At the ML-r2SCAN level, W2Ni2V7Hf2 (space group P2/m) shows a reflectivity (633 nm) of 61.1 %.
According to ML-r2SCAN, Nb4RhPd5 (space group P4/mmm) has a reflectivity (633 nm) of 66.1 %.
At the ML-r2SCAN level, Zn3Pt2Ba (space group Cmcm) shows a reflectivity (633 nm) of 60.9 %.
At the ML-r2SCAN level, Ni2Ir2LaC (space group I4/mmm) shows a reflectivity (633 nm) of 54.7 %.
According to ML-r2SCAN, AlZn2AgSr (space group I4mm) has a reflectivity (633 nm) of 73.5 %.
At the ML-r2SCAN level, HfIr6Al5 (space group Immm) shows a reflectivity (633 nm) of 48.2 %.
According to ML-r2SCAN, TiLiGe (space group Cmcm) has a reflectivity (633 nm) of 47.8 %.
According to ML-r2SCAN, TaTcHf (space group P-62m) has a reflectivity (633 nm) of 55.3 %.
According to ML-r2SCAN, SnYBaGe (space group Cm) has a reflectivity (633 nm) of 42.0 %.
According to ML-r2SCAN, Au5Ba6P (space group Immm) has a reflectivity (633 nm) of 44.4 %.
According to ML-r2SCAN, AuIrZr (space group Cmcm) has a reflectivity (633 nm) of 49.9 %.
At the ML-r2SCAN level, Zn16AuSc2 (space group Pmc21) shows a reflectivity (633 nm) of 60.2 %.